Values estimated by a neural network for known or invented materials.

Ni4Pd5 (P42/nmc, no. 137) by ML-r2SCAN → plasma energy 5.60 eV
NiPt6Sn (P4/mmm, no. 123) by ML-r2SCAN → plasma energy 3.84 eV
La3PtAu3 (C2/m) by ML-r2SCAN → plasma energy 2.84 eV
Hf3TiAl2C2 (I4/mmm, no. 139) by ML-r2SCAN → intraband plasma energy at the r2SCAN level 3.53 eV
Y12ZnIn2Si3Pd5 (Cmcm, no. 63) by ML-r2SCAN → plasma energy 1.94 eV
Pd2PBi3 (P-3m1, no. 164) by ML-r2SCAN → plasma energy 5.20 eV
Y6MgZn (I4/mmm, no. 139) by ML-r2SCAN → plasma energy 1.97 eV
La2CuGeN (P21/m, no. 11) by ML-r2SCAN → plasma energy 1.87 eV
Ca5VZn4In2Co2 (P4/mmm, no. 123) by ML-r2SCAN → plasma energy 2.62 eV
YNi4As (Cmmm, no. 65) by ML-r2SCAN → plasma energy 4.13 eV
Ti5Zn4Sn (P4/mmm, no. 123) by ML-r2SCAN → plasma energy 3.45 eV
Sc4GaAsTe2 (P2/m, no. 10) by ML-r2SCAN → plasma energy 2.25 eV